{"compound": "a-Si0.71Ta0.29O1.99N0.1", "method": "ML-DFT-r2SCAN", "remark": "a learned potential made the glass", "E_form [eV/atom]": -2.80}
{"compound": "amorphous Al59Si41 oxynitride with 34% N", "method": "ML-DFT-r2SCAN", "remark": "a learned potential made the glass", "E_form [eV/atom]": -2.33}
{"compound": "a-Al2O3-GeO2 (48.5 mol% GeO2, balance Al2O3)", "method": "ML-DFT-r2SCAN", "remark": "a learned potential made the glass", "E_form [eV/atom]": -2.76}
{"compound": "amorphous Ta2O5/Y2O3-doped SiO2 (9.2 mol% Ta2O5 and 5.7 mol% Y2O3)", "method": "ML-DFT-r2SCAN", "remark": "a learned potential made the glass", "E_form [eV/atom]": -3.00}
{"compound": "a-Al2O3-SiO2-Sc2O3 (42.3 mol% Al2O3 and 11.5 mol% Sc2O3, balance SiO2)", "method": "ML-DFT-r2SCAN", "remark": "a learned potential made the glass", "E_form [eV/atom]": -3.14}
{"compound": "a-Se69As16Ge15", "method": "ML-r2SCAN+D3", "remark": "a learned potential made the glass", "E_form [eV/atom]": -0.08}
{"compound": "a-Si0.68Al0.19Sr0.13O0.91N0.58", "method": "ML-DFT-r2SCAN", "remark": "a learned potential made the glass", "E_form [eV/atom]": -2.23}
{"compound": "amorphous As79Sr13Al4Ti4 oxide", "method": "ML-DFT-r2SCAN", "remark": "a learned potential made the glass", "E_form [eV/atom]": -2.08}
{"compound": "amorphous As18Si13Se69", "method": "ML-r2SCAN+D3", "remark": "a learned potential made the glass", "E_form [eV/atom]": -0.15}
{"compound": "a-Sr0.64Si0.36O0.89N0.31", "method": "ML-DFT-r2SCAN", "remark": "a learned potential made the glass", "E_form [eV/atom]": -2.57}
{"compound": "a-Si0.89Al0.11O1.8N0.09", "method": "ML-DFT-r2SCAN", "remark": "a learned potential made the glass", "E_form [eV/atom]": -2.80}
{"compound": "amorphous As55Al26Y19 oxynitride with 31% N", "method": "ML-DFT-r2SCAN", "remark": "a learned potential made the glass", "E_form [eV/atom]": -2.06}
{"compound": "a-Al2O3-TiO2-SiO2 (25 mol% Al2O3 and 25 mol% SiO2, balance TiO2)", "method": "ML-DFT-r2SCAN", "remark": "a learned potential made the glass", "E_form [eV/atom]": -3.03}
{"compound": "amorphous As64Te36", "method": "ML-r2SCAN+D3", "remark": "a learned potential made the glass", "E_form [eV/atom]": 0.12}
{"compound": "a-As51Se39Ge10", "method": "ML-r2SCAN+D3", "remark": "a learned potential made the glass", "E_form [eV/atom]": 0.00}
{"compound": "a-Al0.75Si0.25O1.42N0.14", "method": "ML-DFT-r2SCAN", "remark": "a learned potential made the glass", "E_form [eV/atom]": -2.87}